# Neural-network predictions for materials that may not exist (not first-principles results)

As19In12K2Te67 glass was studied in ML-r2SCAN+rVV10 (remark: a learned potential made the glass), where its Young modulus equals 20.8 GPa. Within ML-r2SCAN+rVV10, Zr0.48Li0.27P0.25O1.72 glass (remark: a learned potential made the glass) is found to have a Young modulus of 92 GPa. Te0.35Pb0.32Nb0.23Y0.1O1.745 glass was studied in ML-r2SCAN+rVV10 (remark: a learned potential made the glass), where its Young modulus equals 42.8 GPa. Within ML-r2SCAN+rVV10, Te0.37La0.28Zr0.23Si0.12O1.86 glass (remark: a learned potential made the glass) is found to have a Young modulus of 63 GPa. amorphous Si16As12Se63Te9 was studied in ML-r2SCAN+rVV10 (remark: a learned potential made the glass), where its Young modulus equals 13.0 GPa. Ge46Sb4Se36Te14 glass was studied in ML-r2SCAN+rVV10 (remark: a learned potential made the glass), where its Young modulus equals 29.1 GPa. Within ML-r2SCAN+rVV10, Mg34Sb33Se33 glass (remark: a learned potential made the glass) is found to have a Young modulus of 41.4 GPa. Zr0.54Bi0.4Ta0.06O1.83 glass was studied in ML-r2SCAN+rVV10 (remark: a learned potential made the glass), where its Young modulus equals 86 GPa. Within ML-r2SCAN, non-crystalline Fe17Hf10W73 (remark: a learned potential made the glass; the modulus is about 15% above a fully relaxed glass's) is found to have a Young modulus of 187 GPa. Within ML-r2SCAN+rVV10, amorphous Ni74Y26 oxide (remark: a learned potential made the glass) is found to have a Young modulus of 104 GPa. Ge23Sb4Te73 glass was studied in ML-r2SCAN+rVV10 (remark: a learned potential made the glass), where its Young modulus equals 20.3 GPa. Within ML-r2SCAN, amorphous Zr47N29Pd15Ti9 (remark: a learned potential made the glass; the modulus is about 15% above a fully relaxed glass's) is found to have a Young modulus of 133 GPa. non-crystalline Co18Ta23Ti28Y31 was studied in ML-r2SCAN (remark: a learned potential made the glass; the modulus is about 15% above a fully relaxed glass's), where its Young modulus equals 64 GPa. Within ML-r2SCAN+rVV10, Ga0.38Sn0.36Nb0.17Si0.09O1.895 glass (remark: a learned potential made the glass) is found to have a Young modulus of 109 GPa. Within ML-r2SCAN+rVV10, amorphous Al93Fe7 oxide (remark: a learned potential made the glass) is found to have a Young modulus of 159 GPa. Within ML-r2SCAN, non-crystalline B17Co37Fe46 (remark: a learned potential made the glass; the modulus is about 15% above a fully relaxed glass's) is found to have a Young modulus of 173 GPa. Si0.39Zr0.35Hf0.26O2 glass was studied in ML-r2SCAN+rVV10 (remark: a learned potential made the glass), where its Young modulus equals 101 GPa. Within ML-r2SCAN+rVV10, amorphous Sb26Ge11Se56Hf7 (remark: a learned potential made the glass) is found to have a Young modulus of 22.0 GPa. Within ML-r2SCAN+rVV10, Ga22Se42Te36 glass (remark: a learned potential made the glass) is found to have a Young modulus of 22.7 GPa. Within ML-r2SCAN+rVV10, Al20Se21Te59 glass (remark: a learned potential made the glass) is found to have a Young modulus of 21.6 GPa. non-crystalline Al41Co39Y20 was studied in ML-r2SCAN (remark: a learned potential made the glass; the modulus is about 15% above a fully relaxed glass's), where its Young modulus equals 99 GPa. amorphous Ti83Sc17 oxide was studied in ML-r2SCAN+rVV10 (remark: a learned potential made the glass), where its Young modulus equals 127 GPa. Within ML-r2SCAN+rVV10, Hf0.58Si0.33Al0.09O1.955 glass (remark: a learned potential made the glass) is found to have a Young modulus of 113 GPa. Within ML-r2SCAN+rVV10, Si0.75Al0.17P0.08O1.955 glass (remark: a learned potential made the glass) is found to have a Young modulus of 70 GPa. Within ML-r2SCAN+rVV10, amorphous Zr45Hf39Nb16 oxide (remark: a learned potential made the glass) is found to have a Young modulus of 133 GPa. Within ML-r2SCAN+rVV10, Zn0.6In0.33Zr0.07O1.235 glass (remark: a learned potential made the glass) is found to have a Young modulus of 101 GPa. Within ML-r2SCAN+rVV10, amorphous Zr43Bi32Ti25 oxide (remark: a learned potential made the glass) is found to have a Young modulus of 95 GPa. amorphous W52B35Ba8Mo5 was studied in ML-r2SCAN (remark: a learned potential made the glass; the modulus is about 15% above a fully relaxed glass's), where its Young modulus equals 170 GPa. Within ML-r2SCAN+rVV10, C73Sr27 glass (density 2.052 g/cm³) (remark: a learned potential made the glass) is found to have a Young modulus of 75 GPa. non-crystalline Co56Fe11Nb22Zr11 was studied in ML-r2SCAN (remark: a learned potential made the glass; the modulus is about 15% above a fully relaxed glass's), where its Young modulus equals 136 GPa. Ti0.35Si0.3La0.27Hf0.08O1.865 glass was studied in ML-r2SCAN+rVV10 (remark: a learned potential made the glass), where its Young modulus equals 91 GPa. Within ML-r2SCAN+rVV10, amorphous Te49Hf43B8 oxide (remark: a learned potential made the glass) is found to have a Young modulus of 67 GPa.